Estimates, from a fitted model

For each compound: ML-estimated polycrystalline bulk modulus [GPa]; ML-estimated thermal conductivity λ [W/(cm K)]; ML-estimated Debye temperature [K]; ML-estimated heat of formation [eV/atom]
LuClO4: 54 0.025 280 -1.47
Zr0.98Ti0.02Se2O6 [P21/c]: 33.3 0.024 280 -1.86
Ni2SiS4: 86 0.031 390 -0.63
OsF: 144 0.32 250 -0.52
BaLu2O4: 125 0.025 360 -3.64
Ce5Cu11Si8: 106 0.09 340 -0.53
GeC3: 258 3.1 1000 0.33
Fe(BrO3)2: 27.5 0.028 250 -0.33
ZrPtO4: 235 0.13 460 -2.18
Mg0.7Sc0.3Ag: 73 0.61 270 -0.23
NiB2Rh2C [I4/mmm]: 247 0.16 450 -0.21
Na6MgO4: 59 0.043 500 -1.78
CdTa2O5.52S0.48: 173 0.020 380 -2.63
K2SmH5: 24.8 0.028 320 -0.46
Cs2MgH10Pd3: 24.1 0.045 200 -0.27
FeIrGe: 199 0.044 290 -0.23
NbSb12: 48.1 0.075 210 -0.07
Sr2ZrCr2O10: 78 0.026 370 -2.64
Tl41Rh8: 41.8 0.14 100 -0.05
KCoPH2O5 [Pmn21]: 47.2 0.022 420 -1.89
SnSe0.846S0.054: 33.0 0.010 190 -0.44
Cr2AgO4: 169 0.037 380 -1.82
ytterbium(II) fluoride [Pnma]: 78 0.023 320 -4.03
Mn3Pd2C: 137 0.12 320 -0.27